Values estimated by a neural network for known or invented materials (not simulated directly)

According to ML-r2SCAN, Ba4LaTiNb3O15 (P3m1) (evaluated at temperature T = 300 K) has a median speed (heat carriers) of 2.62 km/s. According to ML-r2SCAN, Sc16Zn2Ga2CN (P4/mmm) has an elastic constant (C33) of 131 GPa.